Machine-learning estimates, not calculations

Formula; Space group; Case; Method; Energy released by the reaction Li_Hf(0) + Li_i(+1) → Li_Hf–Li_i(+1) [eV]
monoclinic HfO2; P21/c; Li substituting for Hf next to a Li atom at an interstitial site; surrogate HSE06; 0.87